# Surrogate-model predictions for real and hypothetical materials

With ML-r2SCAN, we obtain for Nb3Pd on amorphous ZrO2 (remark: a learned potential made the glass) a unrelaxed work of separation of 2.93 J/m².

Calculations on monolayer MoS2 supported on Re (10-10) with ML-r2SCAN+rVV10 with HSE06 band edges (remark: this method failed a lab check) yield an electron barrier of 0.74 eV.

Calculations on MnCo5Zn2 [I4/mmm] with ML-HSE06 yield an estimated band gap of 0.00 eV.

With ML-r2SCAN, we obtain for Tl3AsS4 [Pnma] an electronic permittivity by r2SCAN of 6.83.

With ML-HSE06 + spin-orbit coupling, we obtain for the interface of In0.1875Al0.75Ga0.0625N with Ga0.8125Al0.1875N, (10−10) orientation, at the in-plane lattice constant of GaN (remark: this method failed a lab check) a hole barrier from the first layer into the second of -0.22 eV.

With ML-HSE06, we obtain for K4Cd2GePb3O12 [Pmm2, orthorhombic] an electronic permittivity of 3.89.

With ML-r2SCAN+rVV10 with HSE06 band edges, we obtain for a Pm-3m SrZrO3 (110)/Pnma CaSc2O4 (001) junction a valence offset (film less substrate) of -0.15 eV.

With ML-r2SCAN+rVV10, we obtain for Na4GeO4 [P4_2/nmc, tetragonal] a hole mass of 11.7 m_e.

With ML-r2SCAN, we obtain for YbCu2Ge2 [I4/mmm, tetragonal] a plasma frequency of 4.83 eV.

With ML-r2SCAN+rVV10 with HSE06 band edges, we obtain for Zn on Hg's site in HgCd7Te8 [F-43m] (remark: further charges may be stable) a transition level above valence band (0/-1) of 1.68 eV.

With ML-r2SCAN, we obtain for a (041)-oriented Nb2WCoAs3 surface [Cmcm, orthorhombic] a work function of 4.44 eV.

Calculations on Y2Ni4Ga3 [Cmce, orthorhombic] with ML-r2SCAN yield a bulk modulus of 123 GPa.